The numbers that follow are not calculations or measurements: all are machine-learned estimates of what the specified method would give. Some random noise has been added.

The pair binding energy (isolated defects minus complex) for neutral pair from neutral constituents for the Na–S complex (Na_i–S_i) in tetragonal TiSrO3, according to ML-estimated DFT-HSE06, is 2.84 eV.
With the ML-estimated DFT-HSE06 functional, the binding energy (positive if they attract) (between neutral defects) for the complex formed by a Cu interstitial defect and a Pt atom occupying an Al lattice site in corundum (Al2O3) works out to 0.55 eV.
For the E_b (positive if bound) for neutral defects for the (Mn_i + Ti_i) complex in 4H-SiC, the ML-estimated DFT-HSE06 value is 1.9 eV.
System: a defect pair of the vanadium interstitial and the Fe interstitial in rhombohedral perovskite lanthanum aluminate; functional: ML-estimated DFT-HSE06; binding energy (positive = bound) for neutral defects: about 1.47 eV.
The table lists the ML-estimated DFT-HSE06 association energy (neutral defects, energy released on pairing) for a pair made of an interstitial Co atom and a Sb substitutional on C in 4H-SiC as about 0.5 eV.
With exchange and correlation described by ML-estimated DFT-HSE06, the E_bind for neutral pair from neutral constituents (positive means attraction) for a pair made of Sn substituting for Si and vanadium substituting for Si in alpha-quartz SiO₂ (P3₂21, trigonal) is 0.8 eV.
With the ML-estimated DFT-HSE06 functional, the complex binding energy (sum of the two neutral formation energies minus that of the neutral pair) for one C atom in place of a host Te atom adjacent to a single Hf adatom in 1L-MoTe2 works out to 1.0 eV.
Entry for a defect pair of a vacancy on the gallium sublattice and zirconium in an interstitial position (V_Ga–Zr_i) in zincblende GaAs (F-43m): ML-estimated DFT-HSE06 binding energy Eb (neutral pair from neutral constituents, isolated defects minus complex) = 4.25 eV.
ML-estimated DFT-HSE06 puts the E_bind for neutral pair from neutral constituents (positive if bound) for substitutional As on the S site complexed with the Ag interstitial (As_S–Ag_i) in zincblende zinc sulphide (#216) at about 3.4 eV.
Note that the ML-estimated DFT-HSE06 E_bind (neutral defects, > 0 is attractive) for H on the O site neighboring Mn on the Ga site in monoclinic IGZO (#10, an ordered alloy) is -0.1 eV.
At the ML-estimated DFT-HSE06 level, the binding energy of the complex (energy cost of separating the pair) for neutral pair from neutral constituents for the Ba_Ti–v_O complex in rutile (titanium(IV) oxide) is 5.3 eV.
According to ML-estimated DFT-HSE06, the binding energy (cost of moving the two defects far apart, all species neutral) for the nearest-neighbour configuration of N on the S sublattice and F occupying one S site in 1L-WS2 equals about 2.1 eV.
The ML-estimated DFT-HSE06 number for the binding energy of the complex (isolated defects minus complex) for neutral defects of V$_\text{Hf}$-Pd$_\text{Hf}$ in zircon-type hafnium silicate is 1.42 eV.
For the pair binding energy of a complex of As occupying one S site and P occupying one Mo site at nearest-neighbour separation in 1L-MoS2 (remark: all defects neutral), ML-estimated DFT-HSE06 yields 1.09 eV.
For the binding energy (positive if they attract) (between neutral defects) of the Hf_i–Nb_i pair in 3C-CSi, ML-estimated DFT-HSE06 yields about 3.0 eV.
The value we adopt for the ML-estimated DFT-HSE06 binding energy for neutral pair from neutral constituents (positive means attraction) of a complex of substitutional phosphorus on the oxygen site and boron in an interstitial position in HfZrO4 (Pc, an ordered alloy) is 3.73 eV.
In the case of the (Wᵢ–Nbᵢ) defect complex in ZrSiO₄ (I4₁/amd), the Eb (neutral pair from neutral constituents, positive = bound) from ML-estimated DFT-HSE06 is 1.27 eV.
In this work, the binding energy (neutral pair from neutral constituents, positive = bound) for the As_O–Cr_Be pair in bromellite (BeO) at the ML-estimated DFT-HSE06 level is 6.6 eV.
